These calculated values have been blurred a little, so none is exact.

The entry for an oxygen–silicon defect pair (O_{P}–Si_{Ga}) in zinc blende GaP records the approximate r²SCAN pair binding energy (> 0 is attractive) for (O_{P}–Si_{Ga}) (q = 0) from O_{P} (q = -1) + Si_{Ga} (q = +1) as about 0.6 eV.
Using approximate HSE06, we find that the pair binding energy (> 0 is attractive) for neutral defects for Se on S's site next to a vacancy of S in 2H-MoS2 (P63/mmc) is about 0.72 eV.
According to approximate r²SCAN+rVV10, the work of separation per unit area for TaSi2(10-10) on Pd2Si(10-10) equals 3.04 J m⁻².
Property: band offset shift (Si0.5Ge0.5 − Si); system: the Si0.5Ge0.5/Si(111) heterojunction with Sn on an interfacial Ge or Si site (incorporated dose: 1.95x10^14 at/cm2) (remark: the alloy is an ordered stand-in); approximate r²SCAN value: 0.00 eV.
